Surrogate-model predictions

## Ge-I, substitutional B adjacent to substitutional Ag
ML-predicted HSE06 results
complex binding energy (positive = bound) for (Ag_Ge–B_Ge)^{0} from Ag_Ge^{0} + B_Ge^{-} + h⁺: 0.25 eV

## wurtzite AlN, Y-for-Al substitution adjacent to a Fe-for-Al substitution
ML-HSE06 results
complex binding energy (positive = bound) for (Fe_Al–Y_Al)^{0} from Fe_Al^{0} + Y_Al^{0}: 0.09 eV

## diamond cubic Si (Fd-3m), N interstitial defect adjacent to substitutional Zr
ML-HSE06 results
complex binding energy (positive = bound) for (Zr_Si–N_i)^{-} from Zr_Si^{0} + N_i^{-}: 0.74 eV

## zinc-blende AlAs (F-43m), Ta on Al's site next to Ta on Al's site
surrogate HSE06 results
complex binding energy (positive = bound) for EF at the CBM: 0.46 eV

## monoclinic HfO2 (P21/c), Cu interstitial defect adjacent to a K-for-Hf substitution
estimated HSE06 results
complex binding energy (positive = bound) for (K_Hf–Cu_i)^{+} from K_Hf^{-} + Cu_i^{2+}: 0.77 eV

## sinoite (Si2N2O), Ni interstitial defect adjacent to a Si vacancy defect
surrogate HSE06 results
complex binding energy (positive = bound) for neutral defects: 4.08 eV

## zircon-type HfSiO4, Co interstitial defect adjacent to a Sn-for-Si substitution
estimated HSE06 results
complex binding energy (positive = bound) for (Sn_Si–Co_i)^{3+} from Sn_Si^{0} + Co_i^{3+}: 0.17 eV

## wurtzite ZnO (P63mc), Co interstitial defect adjacent to a Na-for-Zn substitution
estimated HSE06 results
complex binding energy (positive = bound) for EF at the CBM: 0.77 eV

## hexagonal GaN, Cr interstitial defect adjacent to a Hf-for-Ga substitution
ML-estimated HSE06 results
complex binding energy (positive = bound) for (Hf_Ga–Cr_i)^{2+} from Hf_Ga^{+} + Cr_i^{+}: -0.26 eV

## periclase (MgO), Cr interstitial defect adjacent to a B-for-Mg substitution
ML-predicted HSE06 results
complex binding energy (positive = bound) for (B_Mg–Cr_i)^{0} from B_Mg^{0} + Cr_i^{0}: 2.47 eV

## zinc-blende SiGe (F-43m), Cr interstitial defect adjacent to an As-for-Si substitution, ordered alloy
estimated HSE06 results
complex binding energy (positive = bound) for EF at the VBM: -0.35 eV

## alpha-quartz SiO2 (P3221), Ca on Si's site next to Mg on Si's site
ML-HSE06 results
complex binding energy (positive = bound) for (Ca_Si–Mg_Si)^{2-} from Ca_Si^{-} + Mg_Si^{-}: 1.51 eV

## 4H-SiC, Ga-for-Si substitution adjacent to a Be-for-C substitution
ML-estimated HSE06 results
complex binding energy (positive = bound) for (Be_C–Ga_Si)^{2-} from Be_C^{-} + Ga_Si^{-}: -0.24 eV

## monoclinic Ga2O3, C interstitial defect adjacent to a N-for-O substitution
ML-HSE06 results
complex binding energy (positive = bound) for (N_O–C_i)^{3+} from N_O^{+} + C_i^{2+}: 0.34 eV

## cubic diamond (C), Na interstitial defect adjacent to a F interstitial defect
ML-HSE06 results
complex binding energy (positive = bound) for (F_i–Na_i)^{0} from F_i^{-} + Na_i^{+}: 1.62 eV

## theta-Al2O3 (C2/m), F on O's site next to Ni on Al's site
ML-estimated HSE06 results
complex binding energy (positive = bound) for neutral defects: 5.77 eV